Surrogate-model predictions

## InGaZnO4 (P2/m), Cd at an In site paired with Sn substituting for Ga, an ordered alloy
estimated HSE06 results
remark: shallow levels aren't counted
position of the +1/0 level above the VBM: 0.27 eV

## Ge-I, substitutional Sb on the Ge site in the first coordination shell of a single C atom replacing Ge
ML-HSE06 results
remark: shallow levels aren't counted
energy of the +1/0 transition above the valence band top: 0.64 eV

## alpha-quartz GeO2 (P3121), N atom at an interstitial site beside a F interstitial
ML-HSE06 results
remark: shallow levels aren't counted
transition level above valence band (0/-1): 4.04 eV

## θ-Al2O3, carbon at an oxygen site next to copper on the aluminum site
surrogate HSE06 results
remark: shallow levels aren't counted
energy of the 0/-1 transition above the valence band top: 3.82 eV